Surrogate-model predictions

estimated r2SCAN+rVV10 run on hexagonal NbN(10-10)/Pt2Si(100) finished: ideal work of separation = 1.85 J m-2
estimated r2SCAN+rVV10 run on TbN(100)/polar orthorhombic ZrO2(100) finished: ideal work of separation = 1.97 J m-2